Properties predicted by machine learning (not simulated directly)

formula, space group, functional, mass density [g/cc]
trigonal Mo2TeO6, P321, ML-r²SCAN+U, 5.81